{"compound": "Au3Cu on BP(001)", "method": "ML-r2SCAN with HSE06 band edges", "remark": "this method failed a lab check", "n-type barrier height [eV]": 1.13}
{"compound": "α-FeSi2/3C-SiC(001) metal-semiconductor junction", "method": "ML-r2SCAN with HSE06 band edges", "remark": "this method failed a lab check", "n-type barrier height [eV]": 0.41}
{"compound": "Co3B/AlGaN2(10-10) metal-semiconductor junction", "method": "ML-r2SCAN with HSE06 band edges", "remark": "this method failed a lab check", "n-type barrier height [eV]": 1.86}
{"compound": "TaGe2/diamond(111) metal-semiconductor junction", "method": "ML-r2SCAN with HSE06 band edges", "remark": "this method failed a lab check", "n-type barrier height [eV]": 4.06}
{"compound": "ScNi2Ga on β-Ga2O3(-201)", "method": "ML-r2SCAN with HSE06 band edges", "remark": "this method failed a lab check", "n-type barrier height [eV]": -0.25}
{"compound": "V2H on AlGaSb2(001)", "method": "ML-r2SCAN with HSE06 band edges", "remark": "this method failed a lab check", "n-type barrier height [eV]": 0.48}
{"compound": "Ni3Sb/AlGaN2(000-1) metal-semiconductor junction", "method": "ML-r2SCAN with HSE06 band edges", "remark": "this method failed a lab check", "n-type barrier height [eV]": 2.47}
{"compound": "OsB2/N-terminated diamond(110) metal-semiconductor junction", "method": "ML-r2SCAN with HSE06 band edges", "remark": "this method failed a lab check", "n-type barrier height [eV]": 2.40}